Surrogate-model predictions

Task: estimate the ML-predicted DFT-HSE06 result for a Cr interstitial defect neighboring C on the O site in tetragonal rutile SnO<sub>2</sub> (remark: shallow levels aren't counted).
Answer: transition level above valence band (+4/+2) 1.44 eV

Task: estimate the ML-estimated DFT-HSE06 result for a Cr interstitial defect neighboring Sr on the Sn site in α-SnO (P4/nmm, #129) (remark: shallow levels aren't counted).
Answer: transition level above valence band (+2/+1) 0.49 eV